According to ML-r2SCAN+rVV10, an Os(0001) coating on TaSi2(11−21) (remark: this method failed a lab check) has a reversible work per unit area to separate the interface into two free surfaces of 4.9 J/m².